A fitted model's guesses for real and hypothetical materials:

CsCH7 (P212121) by ML-r²SCAN -> linear birefringence 0.016
BiLiS2 (Pnma) by ML-r2SCAN and r2SCAN+rVV10 -> linear birefringence 0.399